Estimates from a network trained on simulations for possibly hypothetical materials (not calculations).

1. amorphous Al–Si–O–N (29 at.% Al, 13.7 at.% Si, 30.4 at.% O and 26.9 at.% N): ML-r2SCAN (remark: a learned potential made the glass) zero-frequency dielectric constant 8.8
2. amorphous Hf81Sc12Mg7 oxide: ML-r2SCAN (remark: a learned potential made the glass) zero-frequency dielectric constant 19.0
3. amorphous Si–Lu–O (18.2 at.% Si, 18.2 at.% Lu and 63.6 at.% O): ML-r2SCAN (remark: a learned potential made the glass) zero-frequency dielectric constant 9.0
4. amorphous Zr–Mg–Ga–Si–O (12.7 at.% Zr, 10.8 at.% Mg, 10 at.% Ga, 5 at.% Si and 61.4 at.% O): ML-r2SCAN (remark: a learned potential made the glass) zero-frequency dielectric constant 13.7
5. amorphous C58Al25Ti17 oxynitride with 50% N: ML-r2SCAN (remark: a learned potential made the glass) zero-frequency dielectric constant 11.1
6. amorphous Ca25As16Te59: ML-r2SCAN (remark: a learned potential made the glass) zero-frequency dielectric constant 21.0
7. amorphous Si64Ca36 oxynitride with 9% N: ML-r2SCAN (remark: a learned potential made the glass) zero-frequency dielectric constant 7.8
8. amorphous Hf65Mn35 oxide: ML-r2SCAN (remark: a learned potential made the glass) zero-frequency dielectric constant 17.1
9. amorphous Hf–Zr–O–N (20.7 at.% Hf, 17 at.% Zr, 36.1 at.% O and 26.2 at.% N): ML-r2SCAN (remark: a learned potential made the glass) zero-frequency dielectric constant 26.5
10. amorphous AsSbSe (atomic ratio As:Sb:Se = 10:3:87): ML-r2SCAN (remark: a learned potential made the glass) zero-frequency dielectric constant 9.8
11. amorphous Mg40Te60: ML-r2SCAN (remark: a learned potential made the glass) zero-frequency dielectric constant 14.5
12. amorphous Al73Sn27 oxide: ML-r2SCAN (remark: a learned potential made the glass) zero-frequency dielectric constant 10.6
13. amorphous SrH (atomic ratio Sr:H = 79:21, ρ = 2.163 g/cm³): ML-r2SCAN (remark: a learned potential made the glass) zero-frequency dielectric constant 13.6
14. amorphous Ni41Ta30Y17La12 oxide: ML-r2SCAN (remark: a learned potential made the glass) zero-frequency dielectric constant 18.4
15. amorphous Zn–Sn–Al–P–O (12.1 at.% Zn, 11.7 at.% Sn, 7.9 at.% Al, 6 at.% P and 62.3 at.% O): ML-r2SCAN (remark: a learned potential made the glass) zero-frequency dielectric constant 10.9
16. amorphous GeAsTeS (atomic ratio Ge:As:Te:S = 24:28:19:29): ML-r2SCAN (remark: a learned potential made the glass) zero-frequency dielectric constant 13.5
17. amorphous Sn–Zn–Al–Hf–O (13.3 at.% Sn, 10.3 at.% Zn, 7.6 at.% Al, 6.8 at.% Hf and 62 at.% O): ML-r2SCAN (remark: a learned potential made the glass) zero-frequency dielectric constant 14.3
18. amorphous Ta–Si–Zr–O (17.4 at.% Ta, 7.6 at.% Si, 5.5 at.% Zr and 69.6 at.% O): ML-r2SCAN (remark: a learned potential made the glass) zero-frequency dielectric constant 13.6
19. amorphous B51Si21Sr15Hf13 oxynitride with 81% N: ML-r2SCAN (remark: a learned potential made the glass) zero-frequency dielectric constant 10.2
20. amorphous Mg83Co8Ta4Si5 oxynitride with 17% N: ML-r2SCAN (remark: a learned potential made the glass) zero-frequency dielectric constant 11.3
21. amorphous Zr–La–Y–O (20.8 at.% Zr, 10 at.% La, 5 at.% Y and 64.2 at.% O): ML-r2SCAN (remark: a learned potential made the glass) zero-frequency dielectric constant 23.6
22. amorphous In–Sn–La–O (18.9 at.% In, 11 at.% Sn, 7.9 at.% La and 62.2 at.% O): ML-r2SCAN (remark: a learned potential made the glass) zero-frequency dielectric constant 17.3
23. amorphous Si78B22 oxynitride with 54% N: ML-r2SCAN (remark: a learned potential made the glass) zero-frequency dielectric constant 5.84
24. amorphous Al–Si–Zr–O (20.2 at.% Al, 12.1 at.% Si, 4.4 at.% Zr and 63.3 at.% O): ML-r2SCAN (remark: a learned potential made the glass) zero-frequency dielectric constant 7.9
25. amorphous Sb37Ga30Sn24W9 oxide: ML-r2SCAN (remark: a learned potential made the glass) zero-frequency dielectric constant 13.3
26. amorphous In17Nb6Sn15Se62: ML-r2SCAN (remark: a learned potential made the glass) zero-frequency dielectric constant 22.8
27. amorphous Zn63W20Sn17 oxide: ML-r2SCAN (remark: a learned potential made the glass) zero-frequency dielectric constant 14.3
28. amorphous InGeSiSe (atomic ratio In:Ge:Si:Se = 2:13:16:69): ML-r2SCAN (remark: a learned potential made the glass) zero-frequency dielectric constant 6.95
29. amorphous Ga7Se62Te31: ML-r2SCAN (remark: a learned potential made the glass) zero-frequency dielectric constant 19.3
30. amorphous Si64Al27Ca9 oxynitride with 11% N: ML-r2SCAN (remark: a learned potential made the glass) zero-frequency dielectric constant 6.10
31. amorphous La–Sc–O–N (38.6 at.% La, 2 at.% Sc, 56.4 at.% O and 3 at.% N): ML-r2SCAN (remark: a learned potential made the glass) zero-frequency dielectric constant 26.8
32. amorphous GeSbSe (atomic ratio Ge:Sb:Se = 15:55:30): ML-r2SCAN (remark: a learned potential made the glass) zero-frequency dielectric constant 34.8